compound; method; remark; result
KNbO3/CaZrO3 on GdScO3(001); an ML model of a dielectric-dependent hybrid+SOC; this method failed a lab check; CBO (CaZrO3 relative to KNbO3) 2.85 eV
β-Al0.75In0.5Ga0.75O3/β-(InxGa1−x)2O3 (x = 0.125) heterojunction, pseudomorphic on β-Al0.5In0.25Ga1.25O3(010); an ML model of a dielectric-dependent hybrid+SOC; this method failed a lab check; CBO (β-In0.25Ga1.75O3 relative to β-Al0.75In0.5Ga0.75O3) -0.20 eV
β-(AlxIn1−x)2O3 (x = 0.75)/β-Al0.25In0.25Ga1.5O3 heterojunction, pseudomorphic on β-In0.25Ga1.75O3(010); an ML model of a dielectric-dependent hybrid+SOC; this method failed a lab check; CBO (β-Al0.25In0.25Ga1.5O3 relative to β-Al1.5In0.5O3) -0.82 eV
β-(InxGa1−x)2O3 (x = 0.25)/β-AlxY1−xGaO3 (x = 0.5) heterojunction, pseudomorphic on β-In0.25Ga1.75O3(010); an ML model of a dielectric-dependent hybrid+SOC; this method failed a lab check; CBO (β-Al0.5Y0.5GaO3 relative to β-In0.5Ga1.5O3) 1.38 eV
β-Al1.25In0.5Ga0.25O3/β-Al1.25Ga0.75O3 on β-Ga2O3(001); an ML model of a dielectric-dependent hybrid+SOC; this method failed a lab check; CBO (β-Al1.25Ga0.75O3 relative to β-Al1.25In0.5Ga0.25O3) 0.63 eV
β-Ga2O3/β-Al0.25In0.5Ga1.25O3 heterojunction, pseudomorphic on β-Al0.25Ga1.75O3(010); an ML model of a dielectric-dependent hybrid+SOC; this method failed a lab check; CBO (β-Al0.25In0.5Ga1.25O3 relative to β-Ga2O3) -0.34 eV
β-Al1.5In0.25Ga0.25O3/β-Al0.75In0.5Ga0.75O3 heterojunction, pseudomorphic on β-In0.25Ga1.75O3(010); an ML model of a dielectric-dependent hybrid+SOC; this method failed a lab check; CBO (β-Al0.75In0.5Ga0.75O3 relative to β-Al1.5In0.25Ga0.25O3) -0.92 eV
BaxPb1−xTiO3 (x = 0.5)/SrZrxHf1−xO3 (x = 0.5) heterojunction, pseudomorphic on Sr0.5Ca0.5Zr0.5Ti0.5O3(001); an ML model of a dielectric-dependent hybrid+SOC; this method failed a lab check; CBO (SrZr0.5Hf0.5O3 relative to Ba0.5Pb0.5TiO3) 2.21 eV
LaScO3/BaxCa1−xTiO3 (x = 0.5) heterojunction, pseudomorphic on Sr0.5Pb0.5ZrO3(001); an ML model of a dielectric-dependent hybrid+SOC; this method failed a lab check; CBO (Ba0.5Ca0.5TiO3 relative to LaScO3) -2.66 eV
LaLuO3/SrTixGe1−xO3 (x = 0.25) heterojunction, pseudomorphic on SrTiO3(001); an ML model of a dielectric-dependent hybrid+SOC; this method failed a lab check; CBO (SrTi0.25Ge0.75O3 relative to LaLuO3) -2.87 eV
β-AlIn0.5Ga0.5O3/β-Al1.25In0.25Ga0.5O3 on β-Al0.75In0.5Ga0.75O3(010); an ML model of a dielectric-dependent hybrid+SOC; this method failed a lab check; CBO (β-Al1.25In0.25Ga0.5O3 relative to β-AlIn0.5Ga0.5O3) 0.63 eV
KTaxSb1−xO3 (x = 0.5)/LaAlxLu1−xO3 (x = 0.25) heterojunction, pseudomorphic on CaZr0.75Ti0.25O3(001); an ML model of a dielectric-dependent hybrid+SOC; this method failed a lab check; CBO (LaAl0.25Lu0.75O3 relative to KTa0.5Sb0.5O3) 2.24 eV
Y0.5Bi0.5Ga0.25Lu0.75O3/SrHfxTi1−xO3 (x = 0.5) heterojunction, pseudomorphic on Ba0.5Sr0.5Hf0.25Sn0.75O3(001); an ML model of a dielectric-dependent hybrid+SOC; this method failed a lab check; CBO (SrHf0.5Ti0.5O3 relative to Y0.5Bi0.5Ga0.25Lu0.75O3) -0.63 eV
β-(AlxGa1−x)2O3 (x = 0.375)/β-Al1.25In0.25Ga0.5O3 heterojunction, pseudomorphic on β-Al1.25Ga0.75O3(010); an ML model of a dielectric-dependent hybrid+SOC; this method failed a lab check; CBO (β-Al1.25In0.25Ga0.5O3 relative to β-Al0.75Ga1.25O3) -0.11 eV
LaLuO3/SrxCa1−xTiO3 (x = 0.5) heterojunction, pseudomorphic on NdGaO3(001); an ML model of a dielectric-dependent hybrid+SOC; this method failed a lab check; CBO (Sr0.5Ca0.5TiO3 relative to LaLuO3) -3.24 eV
PbZrxTi1−xO3 (x = 0.5)/CaSnO3 heterojunction, pseudomorphic on PbSnO3(001); an ML model of a dielectric-dependent hybrid+SOC; this method failed a lab check; CBO (CaSnO3 relative to PbZr0.5Ti0.5O3) -0.22 eV
SrHfO3/CaHfO3 heterojunction, pseudomorphic on KTa0.5Nb0.5O3(001); an ML model of a dielectric-dependent hybrid+SOC; this method failed a lab check; CBO (CaHfO3 relative to SrHfO3) 0.40 eV
β-Al1.25In0.25Ga0.5O3/β-Al0.25In0.5Ga1.25O3 heterojunction, pseudomorphic on β-Al0.75Ga1.25O3(010); an ML model of a dielectric-dependent hybrid+SOC; this method failed a lab check; CBO (β-Al0.25In0.5Ga1.25O3 relative to β-Al1.25In0.25Ga0.5O3) -1.11 eV
PbTiO3/BiAlxSc1−xO3 (x = 0.25) heterojunction, pseudomorphic on AgNbO3(001); an ML model of a dielectric-dependent hybrid+SOC; this method failed a lab check; CBO (BiAl0.25Sc0.75O3 relative to PbTiO3) 0.86 eV
BiAlxSc1−xO3 (x = 0.5)/SrSnxTi1−xO3 (x = 0.75) heterojunction, pseudomorphic on BiAl0.5Sc0.5O3(001); an ML model of a dielectric-dependent hybrid+SOC; this method failed a lab check; CBO (SrSn0.75Ti0.25O3 relative to BiAl0.5Sc0.5O3) 0.72 eV
Sr0.5Pb0.5Hf0.25Ti0.75O3/LaGa0.25Sc0.75O3 on Sr0.5Pb0.5Hf0.25Ti0.75O3(001); an ML model of a dielectric-dependent hybrid+SOC; this method failed a lab check; CBO (LaGa0.25Sc0.75O3 relative to Sr0.5Pb0.5Hf0.25Ti0.75O3) 2.89 eV
KNbO3/BaZrxTi1−xO3 (x = 0.5) heterojunction, pseudomorphic on SrTiO3(001); an ML model of a dielectric-dependent hybrid+SOC; this method failed a lab check; CBO (BaZr0.5Ti0.5O3 relative to KNbO3) 1.20 eV
PbSnO3/Ba0.5Sr0.5Zr0.75Sn0.25O3 on LaLuO3(001); an ML model of a dielectric-dependent hybrid+SOC; this method failed a lab check; CBO (Ba0.5Sr0.5Zr0.75Sn0.25O3 relative to PbSnO3) 2.14 eV
Ba0.5Pb0.5Zr0.25Hf0.75O3/SrHfO3 on CaZrO3(001); an ML model of a dielectric-dependent hybrid+SOC; this method failed a lab check; CBO (SrHfO3 relative to Ba0.5Pb0.5Zr0.25Hf0.75O3) 1.56 eV
BaxSr1−xHfO3 (x = 0.5)/KTaxNb1−xO3 (x = 0.5) heterojunction, pseudomorphic on SrZr0.75Ti0.25O3(001); an ML model of a dielectric-dependent hybrid+SOC; this method failed a lab check; CBO (KTa0.5Nb0.5O3 relative to Ba0.5Sr0.5HfO3) -2.38 eV
β-Al1.25In0.25Ga0.5O3/β-Al0.75In0.5Ga0.75O3 heterojunction, pseudomorphic on β-Al0.75In0.25GaO3(010); an ML model of a dielectric-dependent hybrid+SOC; this method failed a lab check; CBO (β-Al0.75In0.5Ga0.75O3 relative to β-Al1.25In0.25Ga0.5O3) -0.79 eV
KxNa1−xTaO3 (x = 0.5)/SrHfxSn1−xO3 (x = 0.75) heterojunction, pseudomorphic on BaZrO3(001); an ML model of a dielectric-dependent hybrid+SOC; this method failed a lab check; CBO (SrHf0.75Sn0.25O3 relative to K0.5Na0.5TaO3) 2.37 eV
KNb0.5Sb0.5O3/BaTiO3 on KTaO3(001); an ML model of a dielectric-dependent hybrid+SOC; this method failed a lab check; CBO (BaTiO3 relative to KNb0.5Sb0.5O3) -0.73 eV
β-AlxIn1−xGaO3 (x = 0.75)/β-(AlxGa1−x)2O3 (x = 0.625) heterojunction, pseudomorphic on β-Al0.25In0.25Ga1.5O3(010); an ML model of a dielectric-dependent hybrid+SOC; this method failed a lab check; CBO (β-Al1.25Ga0.75O3 relative to β-Al0.75In0.25GaO3) 0.73 eV
KTaxNb1−xO3 (x = 0.25)/SrHfxSn1−xO3 (x = 0.25) heterojunction, pseudomorphic on KNbO3(001); an ML model of a dielectric-dependent hybrid+SOC; this method failed a lab check; CBO (SrHf0.25Sn0.75O3 relative to KTa0.25Nb0.75O3) 1.90 eV
PbSnO3/LaAl0.5Ga0.5O3 on SrTiO3(001); an ML model of a dielectric-dependent hybrid+SOC; this method failed a lab check; CBO (LaAl0.5Ga0.5O3 relative to PbSnO3) 1.88 eV
BaTixGe1−xO3 (x = 0.75)/CaSnO3 heterojunction, pseudomorphic on PrScO3(001); an ML model of a dielectric-dependent hybrid+SOC; this method failed a lab check; CBO (CaSnO3 relative to BaTi0.75Ge0.25O3) 0.46 eV